Output of a DFT surrogate for materials that may not exist:

With ML-HSE06 + SOC, we obtain for the indium arsenide/In0.125Al0.0625Ga0.8125As0.0625Sb0.9375 heterojunction on GaSb(001) (remark: this method failed a lab check) an electron barrier from the first layer into the second of 0.8 eV. Calculations on the titanium nitride (001)/rock salt-type lithium chloride (001) interface with ML-r2SCAN+rVV10 with HSE06 band edges yield an electron barrier of 2.6 eV. With ML-r²SCAN, we obtain for a Co3Zr/amorphous zirconia gate stack (remark: a learned potential made the glass) a unrelaxed work of separation of 3.2 J/m². Calculations on a Si-on-S antisite defect in Mg2SiS4 [Pnma, No. 62] with ML-HSE (remark: further charges may be stable) yield a transition level above valence band (0/-1) of 2.6 eV. Calculations on a (101)-oriented NaAlC surface [P4/nmm, No. 129] (from the bulk band edges) with ML-r²SCAN yield an ionization potential of 2.5 eV. Calculations on HfCr2C2 [R-3m, No. 166] with ML-r²SCAN yield a bulk modulus of 169 GPa. Calculations on Mg6TiS8 [Fm-3m, No. 225] (T = 300 K) with ML-r²SCAN yield an isotopically pure lattice thermal conductivity of 4 W/(m K). With ML-r2SCAN+rVV10, we obtain for Zn(0001) on NiGe(111) (MnP structure) (remark: this method failed a lab check) a work of separation of 1.6 J/m². Calculations on aluminum magnesium titanium oxynitride glass (Mg/(Al+Mg+Ti) = 0.41, Ti/(Al+Mg+Ti) = 0.14, N/(N+O) = 0.33) with ML-r2SCAN+rVV10 (remark: a learned potential made the glass) yield a Young's modulus of 146 GPa. With ML-r²SCAN, we obtain for glassy Cu0.36Zr0.33B0.31 (remark: a learned potential made the glass; the modulus is about 15% above a fully relaxed glass's) a Young's modulus of 134 GPa. With ML-r²SCAN, we obtain for the (100) surface of Hf4TaN5 [I4/m] a work function of 2.7 eV. Calculations on MgLaCrSnO6 [Pc, No. 7] with ML-r2SCAN+U and HSE06 yield a static dielectric constant of 17. With ML-r²SCAN, we obtain for the (012) surface of Sr3Si8P14 [P21/c] an ionization potential of 4.6 eV. Calculations on F at the S position in LiCu2PS4 [Pmn21, No. 31] with an ML model of the study of a defect (r2SCAN+rVV10, against HSE06's band edges, with one trapped carrier's self-interaction removed) (remark: further charges may be stable) yield a defect's formation energy in mid-gap, under the growth that favours it of 1.7 eV. Calculations on Ta0.74Bi0.17Nb0.09O2.33 glass with ML-r²SCAN (remark: a learned potential made the glass) yield a static dielectric constant of 21. With ML-r²SCAN, we obtain for Sc2V3Si4 [P41212] a shear modulus of 112 GPa.